Machine-learned estimates follow: all values approximate what the named method would give, and none is a calculation or measurement. Some random noise has been added.

According to surrogate HSE06, the pair stabilization energy (energy saved by combining two neutral defects into a neutral complex) for the first-neighbour pair formed by P occupying one Si site and a single Ti interstitial in 3C-SiC equals about 1.0 eV.
We consider an interstitial Co atom held at the vacancy-centred Sn3V cluster in Si (Fd-3m), for which the surrogate HSE06 interstitial binding energy (relative to the existing neutral cluster and a distant neutral interstitial, positive if bound) is 2.2 eV.
Property: binding energy (cost of moving the two defects far apart, all species neutral); system: a complex of one vanadium atom in place of a host Al atom and Si on the N sublattice at nearest-neighbour separation in AlN (P63mc); surrogate HSE06 value: 5.0 eV.
If you need the association energy (energy released on pairing, with all species neutral) for a defect pair in fluorite CaF2 with the Sb_F substitutional defect next to Cl substituting for F, surrogate HSE06 gives 0.24 eV.
Density functional theory with surrogate HSE06 puts the neutral-pair binding energy for W at an interstitial site as a nearest neighbour of substitutional Cl on the P site in GaP at 0.40 eV.
In surrogate HSE06, the interstitial trapping energy (energy before capture minus energy after, neutral charge states throughout) associated with B at an interstitial site trapped by a vacancy whose nearest neighbours include two Sn in silicon is 5.6 eV.
This section concerns Zr at an interstitial site at the Hf4CuSi4/Si(001) interface (remark: an idealized interface), whose dopant segregation energy in surrogate r2SCAN is -2.90 eV.
Question: For SiGe containing interstitial Pd and the In_Si substitutional defect as nearest neighbours, what is the pairing energy (isolated neutral defects minus neutral pair, positive if bound) in surrogate HSE06? Answer: 1.2 eV.
The surrogate r2SCAN number for the relaxed interfacial work of separation of an interface holding 5.6 N atoms per square nanometre between RuAl(110) and MnP-type NiGe(011) (remark: not checked against measurements) is about 1.4 J/m².
When substitutional C on the Si site at the SiGe(001) face beneath a layer of VIr (relaxed from COD 2310206) (remark: an idealized interface) is treated with surrogate r2SCAN, the segregation energy per atom (most stable interface position minus a position inside the semiconductor) is about 0.32 eV.
The value we adopt for the surrogate r2SCAN segregation energy per dopant atom of N occupying one Si site placed at the Mo3Ge-on-Si(001) interface (remark: an idealized interface) is -2.1 eV.
Note that the surrogate r2SCAN+rVV10 relaxed film-substrate work of separation for the In(101)/ZrC(001) (rock salt structure) junction incorporating 7.2 atoms/nm² of S (remark: this method has passed no lab check, and failed one on pairs that react) is 0.39 J/m2.
At the surrogate HSE06 level, the pairing energy (isolated neutral defects minus neutral pair, positive if bound) for a complex of one Zr atom in place of a host Si atom and Sn on the Si sublattice at nearest-neighbour separation in Si (Fd-3m) is 0.8 eV.
Q: What is the surrogate r2SCAN segregation energy (final minus initial energy as the dopant leaves the semiconductor interior for the best interface site) for one Ru atom in an interstitial position at the SiGe(001) face beneath a layer of Ir2Si (remark: an idealized interface)? A: -2.2 eV.
